Machine-learned estimates follow: all values approximate what the named method would give, and none is a calculation or measurement. Some random noise has been added.

Estimated work of separation (relaxed separated slabs minus the joined interface, per unit area, with the impurity on its preferred side) for Al(001) on Al-ended AlB2(0001) (aluminium diboride structure) with 8.6e14 Cl atoms per square centimetre where the two meet (remark: this method has passed no lab check, and failed one on pairs that react) (estimated r2SCAN+rVV10): 0.33 J/m².
Evaluating the binding energy (energy released when two neutral defects form a neutral pair) for a defect pair in zinc-blende GaP with Zn occupying one Ga site next to interstitial Al with estimated HSE06 gives 2.5 eV.
The estimated HSE06 binding energy (energy released when two neutral defects form a neutral pair) for substitutional Te on the As site directly beside one Mn atom in an interstitial position in BAs (F-43m) is about 0.7 eV.
The estimated r2SCAN value of the segregation energy (energy change on moving the dopant from inside the semiconductor to its most stable interface site) for the N_Si substitutional defect at the boundary between Si(001) and a film of Mo (remark: an idealized interface) is -2.52 eV.
Checked the estimated HSE06 binding energy (separated minus paired, all defects neutral) for the nearest-neighbour configuration of Si on the Ge sublattice and Li at an interstitial site in germanium and got about 0.4 eV.
Here the binding energy (neutral pair relative to its separate neutral parts, positive if bound) for SiGe (F-43m) containing Pt at a site normally held by Ge and interstitial Al as nearest neighbours is given by estimated HSE06 as 2.34 eV.
Here the work of adhesion (energy per area to part the interface into relaxed surfaces, leaving the impurity where the energy is lower) for the Ag(111)/scheelite-type CaMoO4(112) interface after the addition of 1.3e15 B atoms per square centimetre (remark: not checked against measurements) is given by estimated r2SCAN as 0.69 J/m².
We consider the Te_Si substitutional defect at the plane of contact between HfSi and SiGe(110) (remark: an idealized interface), for which the estimated r2SCAN segregation energy (dopant energy at the best interface site minus that inside the semiconductor) is about -2.1 eV.
The defect-pair binding energy obtained with estimated HSE06 for interstitial Nb directly beside substitutional Cl on the N site in bulk hexagonal BN (remark: all defects neutral) is about 2.7 eV.
The estimated r2SCAN number for the relaxed separation work (lower of the values for leaving the impurity on the film or on the substrate) of the interface between Rh(111) and antifluorite-type Li2O(111) containing Cl at an areal density of 7.4 nm^-2 (remark: not checked against measurements) is 0.29 J/m2.
Going by estimated r2SCAN, the dopant segregation energy for Al substituting for Si at the interface of SiGe(110) with an overlayer of K (bcc) (remark: an idealized interface) should be -0.8 eV.
For the pair binding energy (neutral charge states, negative if unbound) for the nearest-neighbour configuration of Ru at a site normally held by Al and the N_O substitutional defect in Al2O3 (C2/m), the estimated HSE06 value is about 1.79 eV.
According to estimated r2SCAN, the minimum segregation energy (interface minus semiconductor interior, at the most favourable site) for the F_i defect at the Si(001) face beneath a layer of amorphous Zr0.6Tm0.4O1.54N0.17 (remark: an idealized interface; a learned potential made the glass) equals -3.7 eV.
In this work, the incremental interstitial binding energy for a dopant-vacancy complex of composition GeV in silicon after capturing an interstitial Mn atom (remark: all defects neutral) at the estimated HSE06 level is 3.5 eV.
In the case of an interface between Ti2Cu3 (relaxed from COD 1525232) and Si(001) containing an interstitial C atom (remark: an idealized interface), the interface segregation energy (referenced to the dopant inside the semiconductor, negative if the best interface site attracts it) from estimated r2SCAN is about -3.80 eV.
Applied to an extra W atom between lattice sites as a nearest neighbour of substitutional Se on the F site in CaF2 (Fm-3m), estimated HSE06 gives the pair binding energy (neutral charge states, negative if unbound) as 5.9 eV.
